Estimates, from a fitted model

Columns: ML-estimated lattice parameter c [ångströms]; ML-estimated volume per atom V₀ [Å³/atom]
Na2AlH4BrO4 (P4/nmm, No. 129) 5.5 12.5
LiCaTbF6 (P-31c) 9.7 12.6
Sr5Al12Cd5Fe4Si6 (P4/mmm, No. 123) 6.5 19.4
CeRu2Sn0.3Si1.7 (I4/mmm) 10.7 17.7
ErAgAs2 (P4/nmm, No. 129) 9.2 19.9
H6KRu (R-3, No. 148) 8.9 11.8
CsBr4 (I4/mmm) 12.3 37
MgAgN (P-62m, No. 189) 4.95 13.2
LaMgAs2Ag (P-3m1, No. 164) 6.6 23
LaAgO2 (R-3m, No. 166) 19.2 19.3
La0.94Ru2.98Si0.02B2 (P6/mmm) 3.19 13.5
DyCdAgP2 (P-3m1, No. 164) 7.1 21
Mg4Ni10P7 (P-6, No. 174) 3.42 12.4
CaZnTi3S9Cu (R-3, No. 148) 13.9 19.4
SmInSb2 (I41/amd, No. 141) 8.8 28
LuBi2FO4 (P4/mmm, No. 123) 8.3 14.8
SrCr2P2 (I4/mmm, No. 139) 12.8 18.1
Sr2W7O14 (R-3m, No. 166) 14.9 12.2
FeMoPbO6 (P312, No. 149) 5.8 13.3
Zr5Al2.6Si0.4 (P63/mcm, No. 193) 5.6 20
RbBa4Bi3O (I4/mcm) 13.8 38
Na3CaCrCO7 (P41, No. 76) 9.1 12.9
Fe0.76Co0.24Si2 (I4/mcm) 8.8 12.6
Dy3CuGeS7 (P63, No. 173) 5.4 20
K0.992In0.896B0.2Pr0.03O2 (R-3m, No. 166) 13.1 15.3
LaO0.7F0.3BiS2 (P4/nmm, No. 129) 14.2 23
LaAl2Pd5 (I4/mmm) 16.0 16.5
As6Co5LaPt6 (P63/mmc, No. 194) 5.6 15.2
Mg2GeN2 (P42/mbc, No. 135) 7.9 13.0
Rb2H4OsO6 (I4/mmm) 8.3 13.6
TbGe2Mn2 (I4/mmm, No. 139) 10.9 17.5
RbTe2Bi (R-3m, No. 166) 25.6 38